# Learned estimates of DFT results for materials that may not exist

Task: estimate the ML-r2SCAN+rVV10 result for an Ag (110) contact to SnS2 monolayer.
Answer: unrelaxed work of adhesion 0.9 J/m^2

Task: estimate the ML-r2SCAN+rVV10 result for a Tl (0001) contact to ZrSe2 monolayer.
Answer: unrelaxed work of adhesion 0.6 J/m^2

Q: What does ML-r2SCAN+rVV10 give for a Re (10-10) contact to BiOI monolayer?
A: The unrelaxed work of adhesion is 0.8 J/m^2.

Q: What does ML-r2SCAN+rVV10 give for an Ag (110) contact to MoSe2 monolayer?
A: The unrelaxed work of adhesion is 0.8 J/m^2.